# Properties predicted by machine learning for possibly hypothetical materials

| compound | symmetry | functional | reflectance (650 nm) [%] |
|---|---|---|---|
| Mg2Mn2InNiRh2 | Imma | ML-r²SCAN | 55.8 |
| SrCuMgTe3 | Cmcm | ML-r2SCAN+rVV10 | 11.0 |
| TaPt9Sn2 | P4/mmm | ML-r²SCAN | 57.1 |
| Sr2Au3Zn4Ga | C2/m | ML-r²SCAN | 71.5 |
| Sr2Mg4Cr5Pt3 | P6/mmm | ML-r²SCAN | 54.1 |
| Ba14PtSb | P-6m2 | ML-r²SCAN | 51.5 |
| Ca3La3Zn16Ge3Rh2 | P-3m1 | ML-r²SCAN | 57.7 |
| Ba3Pd4Al4 | Immm | ML-r²SCAN | 55.8 |